Estimates, from a fitted model

# ML-estimated a-axis length [Å]; ML-estimated formation enthalpy [eV atom⁻¹]; ML-estimated volume per atom [Å³]
EuCaP2 (P-62m) is 6.51 -1.30 24.9
MnV2CeO8 (I4_1/amd) is 7.43 -2.73 13.45
Ni2AlCl (Fm-3m) is 5.481 -0.69 14.49
NiO6Te2 (P321) is 6.69 -1.18 12.56
Tl2Mo9Te11 (R-3) is 10.12 -0.29 25.8
As2CNi3O11Rb2 (P6_3/m) is 7.14 -1.64 13.59
Cu0.21In0.79Cr2Se4 (Fd-3m) is 10.99 -0.67 21.8
CdScTm4 (F-43m) is 8.50 -0.20 27.3
BHg2 (P-3m1) is 3.637 0.21 17.62
Sr2MgSO6 (Fm-3m) is 7.13 -2.73 11.27
Ir4Fe (I4/m) is 4.497 -0.04 13.80
Hf2FeIn (Fm-3m) is 6.76 -0.30 18.55
Br3Ce2Cr17 (R-3m) is 7.46 -0.16 15.24
Al0.92Ga0.08N (P6_3mc) is 3.504 -1.58 10.54
Cr0.99Ga1.01O3 (R-3c) is 4.858 -2.31 9.53
Lu1.65Ni20.95Rh0.05B6 (Fm-3m) is 11.01 -0.33 10.34
FeSn2.2Al0.8 (P4_2/mnm) is 7.88 -0.10 18.64
VMo2 (P63/mmc) is 3.703 -0.06 15.08
RbAgSe (P63/mmc) is 4.573 -0.79 28.6
Co2GeSe4 (Fd-3m) is 8.26 -0.39 18.76
ZnAsH4NS4 (P63) is 9.28 -0.33 16.27
TiNbTe (Im-3m) is 3.818 -0.53 20.4
Ta1.5Ti1.5Al0.77C2 (P63/mmc) is 3.034 -0.79 12.63
SnPdDy4 (F-43m) is 9.97 -0.70 26.4